Machine-learning estimates for known or invented materials (not first-principles results)

Task: estimate the ML-r2SCAN meta-GGA result for SrAgZn$_{2}$Cu (space group Imm2).
Answer: minimum unscreened plasma frequency 5.15 eV

Task: estimate the ML-HSE06+SOC result for the InAs$_{0.75}$P$_{0.25}$/In$_{0.9375}$Ga$_{0.0625}$As heterojunction, (110) orientation, at the in-plane lattice constant of InAs.
Answer: estimated bandgap of the first layer 0.457 eV

Task: estimate the ML-r2SCAN meta-GGA result for Fe$_{2}$InGaTe$_{4}$ (space group I$\bar{4}$).
Answer: longitudinal sound velocity 3.47 km s⁻¹

Task: estimate the ML-r2SCAN meta-GGA result for Si$_{4}$Ni$_{5}$Ti$_{2}$ (space group P2/m).
Answer: imaginary dielectric function ε$_{2}$ (interband only) at 5 eV 10.2

Task: estimate the ML-r2SCAN meta-GGA result for Sr$_{2}$Pt$_{3}$ (space group Cmce).
Answer: imaginary dielectric function ε$_{2}$ (interband only) at 5 eV 6.11

Q: What does ML-r²SCAN shifted to the HSE06 gap give for monazite HoPO$_{4}$?
A: The ideal PCE at 0.5 μm absorber thickness (direct transitions only) is 0.1 %.

Q: What does ML-r²SCAN+rVV10 give for rhombohedral NaInSe$_{2}$(01$\bar{1}$2) deposited on hexagonal WSe$_{2}$(0001)?
A: The shortest film–substrate distance is 3.48 angstrom.

Q: What does ML-r²SCAN+rVV10 give for M'-type GdTaO$_{4}$(001) deposited on cubic C(100), lattice match 2?
A: The interface dipole potential step ΔV is -1.62 eV.

Task: estimate the ML-r2SCAN meta-GGA result for LaZnIn$_{2}$ (space group I4/mmm).
Answer: ρλ 18.7 ×10⁻¹⁶ Ω m²

Q: What does ML-r2SCAN meta-GGA give for Sc$_{2}$Rh$_{4}$ZnIn (space group Pmmn)?
A: The imaginary dielectric function ε$_{2}$ (interband only) at 0.75 eV is 38.3.

Q: What does ML-r²SCAN+rVV10 with HSE06 band edges give for Al at the Ge position in stannite-type Ag₂ZnGeS₄ (remark: further charges may be stable)?
A: The (0/-) level's depth below the conduction band minimum is 1.58 eV.

Task: estimate the ML-r²SCAN+rVV10 result for Y$_{8}$GeTe$_{3}$Se$_{3}$ (space group R$\bar{3}$m).
Answer: R at the reflectance dip 23.9 %

Task: estimate the ML-r²SCAN+U result for AlCrGaCoB$_{4}$S$_{12}$ (space group I$\bar{4}$) (at T = 300 K).
Answer: thermal diffusivity α (lattice only) 5.7 mm²/s

Task: estimate the ML-r2SCAN meta-GGA result for Ca$_{3}$SiO$_{5}$ (space group P4/ncc).
Answer: zero-point energy 70.2 meV/atom

Task: estimate the ML-r²SCAN+rVV10 result for MgZr$_{2}$Tl$_{4}$HgS$_{8}$ (space group C2).
Answer: κ$_{min}$ 0.418 W/(m K)

Task: estimate the ML-r²SCAN shifted to the HSE06 gap+SOC result for LaBi$_{3}$O$_{4}$Br$_{4}$ (space group Amm2).
Answer: direct absorption onset at α = 1 μm⁻¹ 3.04 eV

Task: estimate the ML-r2SCAN meta-GGA result for Ba6SrMg (space group I4/mmm).
Answer: imaginary dielectric function ε$_{2}$ (interband only) at 1.25 eV 18.8

Task: estimate the ML-r²SCAN+rVV10 result for H$_{2}$C$_{5}$SNO (space group P2$_{1}$).
Answer: ∂E$_{g}$/∂p -113 meV/GPa

Q: What does ML-r2SCAN meta-GGA give for YWN3 (space group Pmc21)?
A: The electron effective mass along c is 0.87 m_0.

Q: What does ML-r2SCAN meta-GGA give for Sr$_{4}$Bi$_{3}$O$_{11}$ (space group Amm2)?
A: The imaginary dielectric function ε$_{2}$ (interband only) at 5 eV is 1.94.

Task: estimate the ML-r2SCAN meta-GGA result for Sr6ScAl(InS3)6 (space group R-3).
Answer: F$_{vib}$(50 K) 33.3 meV/atom

Q: What does ML-r2SCAN meta-GGA give for SbNi2O2(AsO4) (space group Pnma) (at 300 K)?
A: The median lifetime of heat-carrying phonons is 11.8 ps.

Q: What does ML-r2SCAN meta-GGA give for Y$_{2}$PtZn (space group P2$_{1}$/m)?
A: The rms Fermi velocity ⟨v_F²⟩^(1/2) is 3.76 ×10⁵ m/s.

Task: estimate the ML-r²SCAN shifted to the HSE06 gap result for Ra$_{3}$CaSr$_{2}$O$_{6}$ (space group P$\bar{3}$m1).
Answer: ideal PCE at 0.5 μm absorber thickness (direct transitions only) 0.2 %